Estimates for ideal, clean interfaces

Within surrogate r²SCAN+rVV10, a tetragonal Y2BiO2(101)/cubic YMg(110) junction is found to have an ideal work of separation (W_sep) of 1.63 J/m2.

Within surrogate r²SCAN+rVV10, an orthorhombic zinc monoantimonide (001)/trigonal magnesium iodide (01-11) junction is found to have an ideal work of separation (W_sep) of 0.2 J/m2.

a tetragonal titanium aluminide (001)/tetragonal CoGa3(100) junction was studied in surrogate r²SCAN+rVV10, where its ideal work of separation (W_sep) equals 4.44 J/m2.

Within surrogate r²SCAN+rVV10, Pm-3m BaNbO3(100) on Pm-3m LuPd(110) is found to have an ideal work of separation (W_sep) of 1.82 J/m2.

a B2 TbZn(100)/face-centered cubic platinum(111) junction was studied in surrogate r²SCAN+rVV10, where its ideal work of separation (W_sep) equals 4.98 J/m2.

Within surrogate r²SCAN+rVV10, a monoclinic Ni3Sn4(20-1)/tetragonal yttrium tetraboride (100) junction is found to have an ideal work of separation (W_sep) of 2.57 J/m2.

a face-centered cubic actinium(111)/MgCu2-type HfMo2(111) junction was studied in surrogate r²SCAN+rVV10, where its ideal work of separation (W_sep) equals 3.04 J/m2.

a Cu3Au-type NbIr3(110)/rhombohedral gallium oxide (01-12) junction was studied in surrogate r²SCAN+rVV10 (remark: this method failed a lab check: work of separation), where its ideal work of separation (W_sep) equals 2.5 J/m2.

Within surrogate r²SCAN+rVV10, a rhombohedral Bi3Se4(0001)/orthorhombic lead chloride (001) junction (remark: this method failed a lab check: work of separation) is found to have an ideal work of separation (W_sep) of 0.31 J/m2.

a cubic YIr2(110)/body-centered cubic lithium(100) junction was studied in surrogate r²SCAN+rVV10, where its ideal work of separation (W_sep) equals 2.75 J/m2.

cerium(001) on top of calcium stannate (001) was studied in surrogate r²SCAN+rVV10 (remark: this method failed a lab check: a work of adhesion's change between two substrates), where its separation work equals 3.62 J/m2.

Within surrogate r²SCAN+rVV10, an anti-ThCr2Si2-type Gd2BiO2(001)/cubic strontium selenide (100) junction (remark: this method failed a lab check: work of separation) is found to have an ideal work of separation (W_sep) of 0.9 J/m2.